La4IrTe2S (P2/m) / ML-r2SCAN+rVV10 / energy of formation -1.72 eV per atom
monoclinic TlTa2LaBa8O16 (Cm) / ML-r²SCAN / mean lattice thermal conductivity with one isotope of each element at 300 K by the Boltzmann equation in r2SCAN 1.31 W/(m K)
orthorhombic InSbSe (Pbam), selenium–antimony anti-site defect pair, charge: 0 / ML-r²SCAN / energy to exchange two nearby atoms 1.21 eV
tetragonal SnAl4Sb2Se (I-42m), at 300 K / ML-r2SCAN+rVV10 / isotopically pure lattice thermal conductivity 22.0 W/(m K)